Calculated results with some random noise added

{"compound": "HfO2", "space_group": "Pca21", "system": "defect pair of a Ta dopant on a Hf site and a Mg dopant on a Hf site", "method": "approximate hybrid DFT (HSE06)", "remark": "the host may rearrange around Mg_Hf–Ta_Hf(+2); a lower state of Mg_Hf–Ta_Hf(+2) may be missing; the host may rearrange around Mg_Hf(+1)", "binding energy E_b ((Mg_Hf–Ta_Hf)^{+2} formed from Mg_Hf^{+1} + Ta_Hf^{+1}, energy cost of separating the pair) [eV]": 0.8}
{"compound": "diamond cubic Si", "system": "defect pair of substitutional Te and substitutional N", "method": "approximate hybrid DFT (HSE06)", "binding energy E_b ((N_Si–Te_Si)^{+1} formed from N_Si^{0} + Te_Si^{+1}, energy cost of separating the pair) [eV]": 2.55}
{"compound": "h-BN", "system": "defect pair of a C dopant on a N site and an Al dopant on a B site", "method": "approximate hybrid DFT (HSE06)", "remark": "some electrons of Al_B(-2) may be the host's own", "binding energy E_b (n-type limit, E_F = E_c, energy cost of separating the pair) [eV]": -0.94}
{"compound": "4H-CSi", "system": "defect pair of a Mg dopant on a Si site and an As dopant on a Si site", "method": "approximate hybrid DFT (HSE06)", "binding energy E_b (n-type limit, E_F = E_c, energy cost of separating the pair) [eV]": 0.54}
{"compound": "monoclinic Ga2O3", "system": "defect pair of interstitial O and a Hf dopant on a Ga site", "method": "approximate hybrid DFT (HSE06)", "(−1/+1) defect level above the top of the valence band [eV]": 2.61}
{"compound": "zinc blende AsGa", "system": "defect pair of an As vacancy and a C dopant on an As site", "method": "approximate hybrid DFT (HSE06)", "remark": "v_As can rearrange into a lower defect", "binding energy E_b ((C_As–V_As)^{-2} formed from C_As^{-1} + V_As^{-1}, energy cost of separating the pair) [eV]": -0.1}
{"compound": "HfZrO4", "space_group": "Pc", "system": "Mg on Hf's site next to Y on Hf's site, an ordered alloy", "method": "approximate hybrid DFT (HSE06)", "remark": "Mg_Hf–Y_Hf(-3) can rearrange into a lower defect; Mg_Hf–Y_Hf can rearrange into a lower defect", "binding energy E_b ((Mg_Hf–Y_Hf)^{-3} formed from Mg_Hf^{-2} + Y_Hf^{-1}, energy cost of separating the pair) [eV]": -0.11}
{"compound": "cubic Y2O3", "space_group": "Ia-3", "system": "Ge on Y's site next to N on O's site", "method": "approximate hybrid DFT (HSE06)", "(+1/+3) defect level above the top of the valence band [eV]": 2.04}
{"compound": "α-CaF2", "system": "defect pair of an Y dopant on a Ca site and an O dopant on a F site", "method": "approximate hybrid DFT (HSE06)", "remark": "the host may rearrange around O_F–Y_Ca(+2); the host may rearrange around O_F(+1)", "binding energy E_b ((O_F–Y_Ca)^{+2} formed from O_F^{+1} + Y_Ca^{+1}, energy cost of separating the pair) [eV]": -0.55}
{"compound": "low quartz (O2Si)", "system": "defect pair of an O vacancy and a C dopant on an O site", "method": "approximate hybrid DFT (HSE06)", "remark": "C_O–v_O(+1) has rearranged away from the named sites; C_O–v_O(0) has rearranged away from the named sites", "(0/+1) defect level above the top of the valence band [eV]": 4.03}
{"compound": "rock salt MgO", "space_group": "Fm-3m", "system": "Zr hopping between interstitial positions, +2 charge state, unpaired electrons: 2", "method": "approximate DFT (r2SCAN)", "remark": "In r2SCAN a form with the displaced host atom further from the guest, or the host further rearranged, lies up to 0.6 eV below the lowest compact form; If the spin changes on the way, to 0 unpaired electrons, the barrier in r2SCAN could be as low as 0.55 eV; If the spin changes on the way, to 0 unpaired electrons, the barrier in HSE06 could be as low as 0.45 eV", "3D migration energy barrier E_m [eV]": 1.87}
{"compound": "hcp Ti", "space_group": "P63/mmc", "system": "Al–vacancy pair moving on the Ti sublattice", "method": "approximate DFT (r2SCAN)", "E_m in the (0 0 1) plane [eV]": 0.66}
{"compound": "α-GaN", "system": "defect pair of F in an interstitial position and a Mn dopant on a Ga site", "method": "approximate hybrid DFT (HSE06)", "remark": "Mn_Ga–F_i can rearrange into a lower defect", "(−1/0) defect level below the bottom of the conduction band [eV]": 1.79}
{"compound": "beta-N4Si3", "system": "defect pair of a P dopant on a Si site and a C dopant on a Si site", "method": "approximate hybrid DFT (HSE06)", "remark": "C_Si–P_Si(-5) can rearrange into a lower defect; C_Si–P_Si(-5) has rearranged away from the named sites; the host may rearrange around C_Si–P_Si(-5); C_Si–P_Si(-5) may not be converged; some electrons of C_Si–P_Si(-5) may be the host's own; C_Si(-4) can rearrange into a lower defect; some electrons of C_Si(-4) may be the host's own; C_Si(-4) may not be converged; some electrons of P_Si(-3) may be the host's own", "binding energy E_b (n-type limit, E_F = E_c, energy cost of separating the pair) [eV]": -0.22}
{"compound": "ordered zinc blende As2GaIn", "space_group": "P-4m2", "system": "Be hopping between interstitial positions, +2 charge state", "method": "approximate DFT (r2SCAN)", "E_m in the (0 0 1) plane [eV]": 1.08}
{"compound": "zircon-type HfO4Si", "system": "defect pair of a N dopant on an O site and an Al dopant on a Si site", "method": "approximate hybrid DFT (HSE06)", "binding energy E_b (n-type limit, E_F = E_c, energy cost of separating the pair) [eV]": -1.01}
{"compound": "2H-MoS2", "space_group": "P63/mmc", "system": "defect pair of a Se dopant on a S site and a Cl dopant on a S site", "method": "approximate hybrid DFT (HSE06)", "remark": "Cl_S–Se_S(0) has its parts in two layers", "binding energy E_b (neutral pair from neutral constituents, energy cost of separating the pair) [eV]": 0.13}
{"compound": "cubic O3Sc2", "space_group": "Ia-3", "system": "defect pair of H in an interstitial position and an O vacancy", "method": "approximate hybrid DFT (HSE06)", "remark": "the atom fills the vacancy", "binding energy E_b ((V_O–H_i)^{+1} formed from V_O^{+2} + H_i^{-1}, energy cost of separating the pair) [eV]": 2.87}
{"compound": "sapphire (Al2O3)", "system": "defect pair of a Mg dopant on an Al site and a Mg dopant on an Al site", "method": "approximate hybrid DFT (HSE06)", "(−1/0) defect level above the top of the valence band [eV]": 0.64}
{"compound": "diamond-cubic Ge", "system": "defect pair of substitutional Bi and substitutional As", "method": "approximate hybrid DFT (HSE06)", "binding energy E_b (neutral pair from neutral constituents, energy cost of separating the pair) [eV]": 0.2}
{"compound": "bcc Ta", "space_group": "Im-3m", "system": "Au–vacancy pair moving on the Ta sublattice", "method": "approximate DFT (r2SCAN)", "3D migration energy barrier E_m [eV]": 1.87}
{"compound": "diamond (C)", "system": "defect pair of substitutional Sn and substitutional Ge", "method": "approximate hybrid DFT (HSE06)", "remark": "Ge_C–Sn_C(+1) may not be converged; Ge_C–Sn_C(0) may not be converged", "(0/+1) defect level above the top of the valence band [eV]": 1.27}
{"compound": "rhombohedral LiO3Ta", "space_group": "R3c", "system": "F hopping between interstitial positions, -1 charge state", "method": "approximate hybrid DFT (HSE06)", "3D migration energy barrier E_m [eV]": 0.63}
{"compound": "alpha-BeO", "system": "defect pair of an O vacancy and an O vacancy", "method": "approximate hybrid DFT (HSE06)", "remark": "v_O–v_O(+4) may not be converged", "binding energy E_b ((V_O–V_O)^{+4} formed from V_O^{+2} + V_O^{+2}, energy cost of separating the pair) [eV]": -2.33}
{"compound": "hexagonal La2O3", "space_group": "P-3m1", "system": "Pd hopping between interstitial positions, +2 charge state", "method": "approximate hybrid DFT (HSE06)", "E_m in the (0 0 1) plane [eV]": 1.52}
{"compound": "SnO", "space_group": "P4/nmm", "system": "S migration by the interstitial mechanism, tetragonal, charge 0", "method": "approximate hybrid DFT (HSE06)", "E_m in the (0 0 1) plane [eV]": 1.35}
{"compound": "bixbyite In2O3", "system": "defect pair of an In vacancy and a Zr dopant on an In site", "method": "approximate hybrid DFT (HSE06)", "remark": "the host may rearrange around Zr_In–v_In(+1)", "binding energy E_b ((Zr_In–V_In)^{+1} formed from Zr_In^{+1} + V_In^{0}, energy cost of separating the pair) [eV]": 0.88}
{"compound": "antiferrodistortive O3SrTi", "system": "defect pair of a Mg dopant on a Ti site and a Mg dopant on a Ti site", "method": "approximate hybrid DFT (HSE06)", "remark": "sensitive to the host's soft mode; the perfect host can distort, which the reference lacks; the host may rearrange around Mg_Ti–Mg_Ti(0); the host may rearrange around Mg_Ti(0)", "binding energy E_b (neutral pair from neutral constituents, energy cost of separating the pair) [eV]": 0.2}
{"compound": "zinc-blende InP", "space_group": "F-43m", "system": "N on P's site next to O on P's site", "method": "approximate hybrid DFT (HSE06)", "binding energy E_b ((N_P–O_P)^{-1} formed from N_P^{0} + O_P^{0} + e⁻, energy cost of separating the pair) [eV]": 0.08}
{"compound": "zinc blende SZn", "space_group": "F-43m", "system": "Ni hopping between interstitial positions, neutral", "method": "approximate DFT (r2SCAN)", "3D migration energy barrier E_m [eV]": 1.12}
{"compound": "Si2N2O", "space_group": "Cmc21", "system": "O on N's site next to O on N's site", "method": "approximate hybrid DFT (HSE06)", "binding energy E_b ((O_N–O_N)^{+2} formed from O_N^{+1} + O_N^{+1}, energy cost of separating the pair) [eV]": -1.03}
{"compound": "zinc blende SeZn", "space_group": "F-43m", "system": "H hopping between interstitial positions, +1 charge state", "method": "approximate hybrid DFT (HSE06)", "3D migration energy barrier E_m [eV]": 0.26}